Approximate values from a learned model for possibly hypothetical materials

We ran ML-r²SCAN+rVV10 with HSE06 band edges on phosphorus replacing oxygen (P_O) in O3 Zr1 in No. 105 (remark: further charges may be stable) and found that its transition level below conduction band (+1/0) is 1.94 eV. We ran ML-HSE06 on interstitial O in AlTa3O9 in C2/c (remark: further charges may be stable) and found that its transition level below conduction band (+1/0) is 3.69 eV. When tin replacing germanium (Sn_Ge) in chalcopyrite BeGeP2 is calculated with ML-r²SCAN with HSE06 band edges (remark: further charges may be stable), the transition level below conduction band (+1/0) is 1.66 eV. When C on O's site in BaSr2O3 in Immm is calculated with ML-r²SCAN with HSE06 band edges (remark: further charges may be stable), the transition level below conduction band (+1/0) is 1.98 eV. We ran ML-r²SCAN with HSE06 band edges on yttrium replacing calcium (Y_Ca) in Ca1 S4 Sc2 in No. 62 (remark: further charges may be stable) and found that its transition level below conduction band (+1/0) is 0.03 eV. When chromium replacing hafnium (Cr_Hf) in Hf1 Se2 in No. 164 is calculated with ML-HSE06 (remark: further charges may be stable), the transition level below conduction band (+1/0) is 1.32 eV. When interstitial H in Y4MnS7 in Cm is calculated with ML-HSE06 (remark: further charges may be stable), the transition level below conduction band (+1/0) is 0.19 eV. We ran ML-DD-RSH-CAM on aluminum replacing beryllium (Al_Be) in Be1 Ge2 N4 Zn1 in No. 82 (remark: further charges may be stable) and found that its transition level below conduction band (+1/0) is 0.13 eV. When cadmium replacing silver (Cd_Ag) in Ag5 Cs1 Te3 in No. 136 is calculated with ML-HSE06 (remark: further charges may be stable), the transition level below conduction band (+1/0) is 0.00 eV. When interstitial Ge in SnGe7Se8 in R3m is calculated with ML-HSE06 (remark: further charges may be stable), the transition level below conduction band (+1/0) is 0.39 eV. We ran ML-r²SCAN with HSE06 band edges on nitrogen replacing oxygen (N_O) in monoclinic Ba2MgSi2O7 (remark: further charges may be stable) and found that its transition level below conduction band (+1/0) is 5.41 eV. When an interstitial hydrogen atom (H_i) in Br1 F1 I1 La1 in No. 160 is calculated with ML-HSE06 (remark: further charges may be stable), the transition level below conduction band (+1/0) is 1.85 eV. When interstitial K in K3OBr in Pm-3m is calculated with ML-HSE06 (remark: further charges may be stable), the transition level below conduction band (+1/0) is 0.07 eV. When oxygen replacing phosphorus (O_P) in Cu1 P6 Zn2 in No. 98 is calculated with ML-DD-RSH-CAM (remark: further charges may be stable), the transition level below conduction band (+1/0) is 0.47 eV. We ran ML-DD-RSH-CAM on antimony replacing selenium (Sb_Se) in Pd3 Rb2 Se4 in No. 70 (remark: further charges may be stable) and found that its transition level below conduction band (+1/0) is 1.54 eV. We ran ML-HSE06 on interstitial La in LaOF in Pc (remark: further charges may be stable) and found that its transition level below conduction band (+1/0) is 1.28 eV.